Estimates, from a fitted model

# ML-estimated band gap [eV]; ML-estimated Debye temperature θ_D [K]; ML-estimated rigidity [GPa]; ML-estimated thermal conductivity λ [W/(m K)]
Ca3In2Sb4: 0.65 211 21.5 1.44
CdRbSe3Tm: 2.49 174 16.2 1.02
GeRhTe3: 0.43 194 19.9 1.97
BaO6RuTe: 1.19 323 35.5 3.63
Cs0.85K0.15EuBr3: 2.88 133 8.0 0.70
Na3Nb3B2O12: 3.76 491 48.9 2.21
K0.3Rb0.7InSe2: 2.44 161 11.2 0.95
Mg0.41Zn0.59O (No. 186): 4.16 495 48.8 19.0
In1.65Cu0.7S2.3: 1.49 249 22.4 2.93
BaBiBrO2: 3.48 187 19.1 1.14
GaP0.37Sb0.63: 1.14 319 40.9 9.1
AsCu3IS4: 1.56 268 24.2 1.55
Al0.2P0.1Ga0.9As0.8: 1.65 342 43.9 5.6
RbBi0.06Sb0.94Te2: 0.45 151 12.3 0.52
Bi2Br16CdCs6Hg: 2.60 119 7.6 0.217
Au2I3Mn4: 2.02 149 14.3 2.71